Surrogate-model predictions for possibly hypothetical materials (not simulated directly)

ML-r2SCAN+rVV10 gives Fm-3m Ag(111) on F-43m ZrCoBi(110) (remark: this method failed a lab check) an ideal work of separation (W_sep) of 2.0 J m⁻².
ML-HSE06 gives zinc replacing lithium in monoclinic Li2HgSnTe3S (No. 8) (remark: further charges may be stable) a (1+/0) thermodynamic transition level above the valence band edge of 1.4 eV.
ML-HSE06 predicts that the (010) face of monoclinic TbWO4F (No. 14) (from the bulk band edges) (remark: 4f levels left out) has an ionization energy of 9.6 eV.
ML-r2SCAN+rVV10 predicts that K4Sr2TiN4 (Cc) has an average electron effective mass of 0.5 m0.
ML-r2SCAN predicts that tetragonal SrHo2Sn2 (No. 127) has a plasma frequency of 2.3 eV.
ML-r2SCAN with HSE06's shift predicts that a-WSiSe (atomic ratio W:Si:Se = 44:49:7) (remark: a learned potential made the glass; this method failed a lab check) has an estimated Tauc-plot optical bandgap of 2.5 eV.
ML-r2SCAN predicts that an amorphous SiO2/HfO2 stack with an oxide layer whose cations are 75% dysprosium and 25% samarium (remark: a learned potential made the glass; this method failed a lab check; the HfO2 is largely crystalline) has a gate threshold voltage shift of -0.41 V.
ML-HSE06 predicts that triclinic C14H13NO3S (No. 2) has an estimated bandgap of 3.9 eV.
ML-r2SCAN+rVV10 gives the (100) face of cubic CuTe3 (No. 229) an E_surf of 0.4 J m⁻².
ML-r2SCAN gives the (130) face of orthorhombic NdMn4Pd2 (No. 65) an E_vac − E_F of 3.7 eV.
ML-r2SCAN+rVV10 gives the neutral tellurium vacancy in tetragonal Cs2Mg19Te20 (No. 115) (Te-rich) a formation enthalpy of 3.4 eV.
ML-r2SCAN+rVV10 predicts that the (201) face of triclinic Na4Si2Te5 (No. 2) has an E_surf of 0.3 J m⁻².
ML-HSE06 gives rhombohedral LaSc3(BO3)4 (No. 155) (remark: without LO-TO splitting) a highest phonon wavenumber at q = 0 (without LO–TO splitting) of 1312 cm^-1.
ML-r2SCAN gives triclinic SrSiH6 (No. 2) an E_form of -0.3 eV/atom.
ML-HSE06 gives monoclinic Y2CoF8 (No. 12) an estimated bandgap of 5.1 eV.
ML-HSE06 gives trirutile CuTa2O6 (remark: without LO-TO splitting) a highest phonon wavenumber at q = 0 (without LO–TO splitting) of 898 cm^-1.
ML-r2SCAN+rVV10 with HSE06 band edges predicts that fluorite-type NiSi2(111) on top of trigonal Pd3P2S8(0001) (remark: this method failed a lab check) has a Schottky barrier Φ_n of 0.4 eV.
ML-r2SCAN+rVV10 with HSE06 band edges gives hexagonal Ti(0001) on top of cubic CaS(100) (remark: this method failed a lab check) a Schottky barrier Φ_n of 0.2 eV.
ML-r2SCAN predicts that orthorhombic LiMg4MnTi18N24 (No. 71) has a plasma frequency of 3.4 eV.
ML-r2SCAN predicts that the (112) face of tetragonal SrPt2Ge2 (No. 129) has an E_vac − E_F of 3.8 eV.
ML-r2SCAN predicts that orthorhombic Co2TiO2F (No. 74) has an E_form of -1.9 eV/atom.
ML-r2SCAN+rVV10 with HSE06 band edges predicts that hexagonal Sr(10-11) on top of anti-Ruddlesden–Popper Ca4Bi2O(001) (remark: this method failed a lab check) has a Schottky barrier Φ_n of 0.1 eV.
ML-r2SCAN, quasi-harmonic to first order predicts that LaAg5In2 (P1) has a direction-averaged linear expansion coefficient α_L(300 K) computed with the r2SCAN functional of 19 ppm/°C.
ML-r2SCAN predicts that As4S3 (Pnma) has an ion-clamped dielectric constant (r²SCAN) of 5.4.